Machine-learning estimates, not calculations

[ML-predicted HSE06] β-Ga2O3, Ti on the Ga sublattice as a nearest neighbour of the As_O substitutional defect (remark: shallow levels aren't counted): depth of the +1/0 level below the CBM = 2.1 eV
[estimated HSE06] sphalerite ZnTe, F_i interstitial beside strontium replacing a zinc atom (remark: shallow levels aren't counted): +1/0 transition level relative to the CBM (downward) = 2.08 eV
[ML-HSE06] beta-Si3N4, C on Si's site next to interstitial Be (remark: shallow levels aren't counted): -3/-4 thermodynamic level below the CBM = 0.37 eV
[estimated HSE06] monoclinic HfO2, 1NN complex of Se occupying one O site with the Ti_Hf substitutional defect (remark: shallow levels aren't counted): distance of the -1/-2 level below the conduction band = 0.47 eV
[ML-predicted HSE06] wurtzite AlN, B at an Al site paired with W at an Al site (remark: shallow levels aren't counted): ε(+3/+2) measured down from the conduction band edge = 3.95 eV
[estimated HSE06] cubic Sc2O3, In on Sc's site next to interstitial Cr (remark: shallow levels aren't counted): E_C − ε(+1/0) = 1.55 eV
[ML-estimated HSE06] α-Al2O3, complex of Fe replacing an Al atom and substitutional Mg on the Al sublattice (remark: shallow levels aren't counted): distance of the +1/0 level below the conduction band = 7.26 eV
[ML-HSE06] HfZrO4 (space group Pc), P_O-Fe_i pair, an ordered alloy (remark: shallow levels aren't counted): 0/-1 thermodynamic level below the CBM = 1.7 eV
[ML-estimated HSE06] β-SiC, Ca on C's site next to O on C's site (remark: shallow levels aren't counted): E_C − ε(+2/+1) = 1.39 eV
[ML-HSE06] 2H-MoS2 (space group P63/mmc), Be_Mo-Cr_i pair (remark: shallow levels aren't counted): ε(-1/-2) measured down from the conduction band edge = 0.06 eV
[ML-HSE06] alpha-quartz SiO2, S_O-Y_Si pair (remark: shallow levels aren't counted): ε(+3/+2) measured down from the conduction band edge = 7.1 eV
[ML-HSE06] wurtzite ZnO, Cl on O's site next to interstitial C (remark: shallow levels aren't counted): depth of the +3/+2 level below the CBM = 1.97 eV
[surrogate HSE06] wurtzite GaN (space group P63mc), extra Cl atom between lattice sites adjacent to the Si_Ga substitutional defect (remark: shallow levels aren't counted): energy of the +1/0 transition below the conduction band bottom = 1.07 eV